Approximate values from a learned model for possibly hypothetical materials (not first-principles results)

| crystal | symmetry | system | method | remark | acceptor ionization energy (-/0) [eV] |
|---|---|---|---|---|---|
| Cs2Cu2TiTe4 | C222, no. 21 | antisite Cu on the Te sublattice (Cu_Te) | ML-HSE06 | further charges may be stable | 1.2 |
| Zn2SnSiAs4 | I-4, no. 82 | Al substituting for Sn (Al_Sn) | ML-HSE06 | further charges may be stable | 0.0 |
| CaY2HfTe6 | P-31m, no. 162 | Ca vacancy (V_Ca) | ML-r²SCAN+rVV10 with HSE06 band edges | further charges may be stable | 0.1 |
| K2Li2TiS4 | P4_2/mcm, no. 132 | antisite Ti on the Li sublattice (Ti_Li) | ML-r²SCAN+rVV10 with HSE06 band edges | further charges may be stable | 3.4 |